Approximate values from a learned model for materials that may not exist

When Ca2SiGa3 in #119 is calculated with ML-r2SCAN, the DOS at the Fermi level is 0.335 per eV per atom. We ran ML-r2SCAN on Ga2TeSeS in #198 (300 K) and found that its median τph (heat carriers) is 39.3 ps.